Estimates for ideal, clean interfaces

ML-predicted r2SCAN+rVV10 run on VP(10-10) [P6_3/mmc]/ZrSiS(001) [P4/nmm] interface finished: work of separation = 0.46 J/m²
ML-predicted r2SCAN+rVV10 run on Ta2C(01-11) [P-3m1]/LiO(0001) [P6_3/mmc] interface (remark: this method failed a lab check: work of separation) finished: work of separation = 6.23 J/m²
ML-predicted r2SCAN+rVV10 run on HfRu(110) [Pm-3m]/CeO2(111) [Fm-3m] interface (remark: this method failed a lab check: work of separation) finished: work of separation = 2.57 J/m²
ML-predicted r2SCAN+rVV10 run on Ge(110) [Fd-3m]/CuInS2(110) [I-42d] interface finished: work of separation = 1.68 J/m²
ML-predicted r2SCAN+rVV10 run on Pnma PtSi(011) on Fm-3m Rb2TeCl6(100) (remark: this method failed a lab check: work of separation) finished: work of separation = 0.46 J/m²
ML-predicted r2SCAN+rVV10 run on SrSn(111) [Cmcm]/CaF2(111) [Fm-3m] interface (remark: this method failed a lab check: work of separation) finished: work of separation = 0.35 J/m²
ML-predicted r2SCAN+rVV10 run on Pt(110) [Fm-3m]/ZrGe(001) [Pnma] interface finished: work of separation = 4.21 J/m²
ML-predicted r2SCAN+rVV10 run on NiSb2(010) [Pnnm]/YB2(10-10) [P6/mmm] interface finished: work of separation = 2.32 J/m²
ML-predicted r2SCAN+rVV10 run on Lu(10-10) [P6_3/mmc]/YTaO4(001) [P2/c] interface (remark: this method failed a lab check: work of separation) finished: work of separation = 1.99 J/m²
ML-predicted r2SCAN+rVV10 run on SrZrO3(010) [Pnma]/MgAl2O4(100) [Fd-3m] interface finished: work of separation = 2.41 J/m²
ML-predicted r2SCAN+rVV10 run on V6C5(0001) [P3_112]/Zr(0001) [P6_3/mmc] interface finished: work of separation = 5.25 J/m²
ML-predicted r2SCAN+rVV10 run on Pm-3m SrMg(100) on I-42d MgGeP2(001) (remark: this method failed a lab check: work of separation) finished: work of separation = 2.57 J/m²
ML-predicted r2SCAN+rVV10 run on Pnnm CaCl2(010) on F-43m BeS(110) finished: work of separation = 0.43 J/m²
ML-predicted r2SCAN+rVV10 run on Ir(111) [Fm-3m]/RbHoSe2(0001) [R-3m] interface (remark: this method failed a lab check: work of separation) finished: work of separation = 0.44 J/m²
ML-predicted r2SCAN+rVV10 run on Zr(0001) [P6_3/mmc]/TaB2(10-11) [P6/mmm] interface finished: work of separation = 4.33 J/m²
ML-predicted r2SCAN+rVV10 run on Th(111) [Fm-3m]/CuAl2(101) [I4/mcm] interface finished: work of separation = 2.69 J/m²
ML-predicted r2SCAN+rVV10 run on CuAl2(110) [I4/mcm]/Pb2ZrTiO6(110) [I4mm] [perovskite (100)] interface (remark: this method failed a lab check: work of separation) finished: work of separation = 1.55 J/m²
ML-predicted r2SCAN+rVV10 run on P63/mmc WSe2(0001) on C2/c GdNbO4(110) finished: work of separation = 0.29 J/m²
ML-predicted r2SCAN+rVV10 run on Fm-3m CaS(100) on Cmcm Sr3Sn2O7(100) finished: work of separation = 1.5 J/m²
ML-predicted r2SCAN+rVV10 run on KMgF3(110) [Pm-3m]/MoS2(0001) [R3m] interface finished: work of separation = 0.25 J/m²
ML-predicted r2SCAN+rVV10 run on BaMoO4(112) [I4_1/a]/Si(100) [Fd-3m] interface finished: work of separation = 1 J/m²
ML-predicted r2SCAN+rVV10 run on P4/nmm Ta2Se(001) on Fm-3m MgO(100) (remark: this method failed a lab check: work of separation) finished: work of separation = 0.42 J/m²
ML-predicted r2SCAN+rVV10 run on HoRh(110) [Pm-3m]/VIr3(110) [Pm-3m] interface finished: work of separation = 4.3 J/m²
ML-predicted r2SCAN+rVV10 run on PdAs2(111) [Pa-3]/Ru(0001) [P6_3/mmc] interface finished: work of separation = 3.43 J/m²